Crystal, Space group, Method, Estimated Eg [eV]
Ni6Rh5Pt, Immm, ML-DFT (r2SCAN), 0.00